Surrogate-model predictions

- P21/m MoTe2(001) on I41/amd GdVO4(100): ML-estimated r2SCAN+rVV10 (remark: this method failed a lab check: work of separation) work of separation 0.3 J/m^2
- Pm-3m Ti3InN(100) on P63/mmc Tc(10-10): ML-estimated r2SCAN+rVV10 work of separation 4.4 J/m^2
- Pm-3m SrHg(100) on P42/mnm CoGa3(100): ML-estimated r2SCAN+rVV10 work of separation 2.1 J/m^2
- C15 ZrW2(111) grown on fcc Rh(100): ML-estimated r2SCAN+rVV10 work of separation 6.3 J/m^2
- rock-salt InTe(100) grown on cubic KZnF3(110): ML-estimated r2SCAN+rVV10 (remark: this method failed a lab check: work of separation) work of separation 0.4 J/m^2
- cubic NaF(100) grown on monoclinic Ga2O3(100): ML-estimated r2SCAN+rVV10 work of separation 0.4 J/m^2
- trigonal SrSb2O6(10-11) grown on cubic SnTe(110): ML-estimated r2SCAN+rVV10 work of separation 0.5 J/m^2
- trigonal ZrTe2(0001) grown on orthorhombic PtSi(101): ML-estimated r2SCAN+rVV10 work of separation 0.8 J/m^2